ML-r2SCAN shifted to the HSE06 gap gives tetragonal F5 Li1 Tl4 (space group I4/m) an Abbe number V_d of 13.6.

ML-r²SCAN gives tetragonal Ag1 Bi2 Pd5 (space group I4/mmm) a ρλ along the worst axis of 16.5 ×10⁻¹⁶ Ω m².